Machine-learning estimates for real and hypothetical materials.

Fm-3m K2Te(110) on P21 HfZrO4(001) [ferroelectric hafnia (100)] | ML-r2SCAN+rVV10 | shortest distance across 2.66 Å
CH₇N₇O₄ (P1̄, triclinic) | ML-r2SCAN+rVV10 shifted to the HSE06 gap | Abbe number 22.4
Au5Zn2Ga2 (C2/m) | ML-r2SCAN | cohesive energy with spin-orbit coupling 3.08 eV/atom
Y₂SiO₅ (C2/c, monoclinic) | ML-r2SCAN | hole density of states mass 6.6 m_e
P4/mmm MnIr(110) on I4/mcm Ni2B(101), fit 4 | ML-r2SCAN+rVV10 | contact potential -0.19 eV
Cu₃Cr₄Lu₆O₂₄ (P1̄, triclinic) | ML-r2SCAN+U shifted to the HSE06 gap | onset of direct absorption at 1 per μm 2.99 eV
Ge3Pd2Au (Cmmm) | ML-r2SCAN | formation energy with spin-orbit coupling -0.12 eV/atom
RhCu₆In₂ (P4/mmm, tetragonal) | ML-r2SCAN | lowest plasmon 12.4 eV
HfPtTeSe₆ (P3m1, trigonal) | ML-r2SCAN | electron mass (along c) 1.07 m_e
ordered Ba₀.₅Ca₀.₅Pd₂ (F4̄3m, cubic) | ML-r2SCAN | daylight through a 10 nm film 26.5 %
CsSeOP (Pnma) | ML-r2SCAN+rVV10 shifted to the HSE06 gap | refractive index at 589 nm 2.10
ScSi₃N₇ (Pnma, orthorhombic) | ML-r2SCAN | Poisson ratio 0.253
Ni₄SbSi (C2/m, monoclinic) | ML-r2SCAN | interband ε2 (2 eV) 15.3
Na₃Sb (P6₃/mmc, hexagonal) | ML-r2SCAN+rVV10 and r2SCAN | total infrared intensity 538 km/mol
Al₂O₄ (Immm, orthorhombic), at 300 K | ML-r2SCAN | lattice thermal conductivity (c) 34.4 W/(m K)
SrCu2CS4 (P3221) | ML-r2SCAN | largest longitudinal e 0.07 C/m²
Ca4Pt3P (Pmm2) | ML-r2SCAN | reflectance (633 nm) 41.6 %
TaMn3Pt12 (P4/mmm) | ML-r2SCAN | states at Fermi level 0.65 per eV per atom
Ta₂Mg₃N₄ (Pmn2₁, orthorhombic) | ML-r2SCAN+rVV10 | vibrational free energy (200 K) 64.9 meV/atom
LaMg2In (Fm-3m) | ML-r2SCAN | sunlight absorbed by an opaque piece 39.3 %
CuSc₄LiSi₆ (Fmmm, orthorhombic) | ML-r2SCAN | absorption of a small sphere in water (400 to 700 nm) 13.1 μm²/μm³
La₂NaRbCl₈ (P2/m, monoclinic) | ML-r2SCAN + spin-orbit coupling | r2SCAN gap with the coupling 4.54 eV
Ag₅Pd₂O (P3̄1c, trigonal) | ML-r2SCAN | states at Fermi level 0.257 per eV per atom
CaAgAs (P6₃/mmc, hexagonal) | ML-r2SCAN+rVV10 | vibrational free energy (600 K) -199 meV/atom
Ni₄LiO₆ (Cmcm, orthorhombic) | ML-r2SCAN+U | highest plasma frequency 2.16 eV
NpGaNa₂O₆ (P2₁/c, monoclinic) | ML-r2SCAN shifted to the HSE06 gap | birefringence at long wavelengths 0.0086
CuCdSeSIBr₄ (Pna2₁, orthorhombic) | ML-r2SCAN+rVV10 shifted to the HSE06 gap | birefringence at long wavelengths 0.37
PtMnNb₆ (Pm3̄, cubic) | ML-r2SCAN | largest atomic moment 3.30 μB
Rh₆Ga₄V₉Mn₅Hf₆ (Cm, monoclinic) | ML-r2SCAN | highest plasma frequency 2.27 eV
CoCaBaF₆(112̄2) surface (P3̄1c, trigonal) | ML-r2SCAN+U | estimated gap at face 3.70 eV
Rh₃ZrSc₂ (P4/mmm, tetragonal) | ML-r2SCAN | elastic constant (C12) 134 GPa
Ti₂Sc₃ (R3̄, rhombohedral) | ML-r2SCAN | plasmonic quality −ε1/ε2 at 633 nm 0.07